Estimates from a network trained on simulations for real and hypothetical materials (not calculations)

LaRh2 on top of Si(110), with segregated Hf by ML-r2SCAN with HSE06 band edges (remark: this method failed a lab check) => electron barrier 0.51 eV
TiPdGe on 3C-SiC(110) by ML-r2SCAN with HSE06 band edges (remark: this method failed a lab check) => electron barrier 0.35 eV